Surrogate-model predictions

At the ML-predicted r2SCAN+rVV10 level, Pt(001) on a KTaO3(110) substrate (remark: this method failed a lab check: a work of adhesion's change between two substrates) shows a reversible work per unit area to separate the interface into two free surfaces of 1.1 J/m2.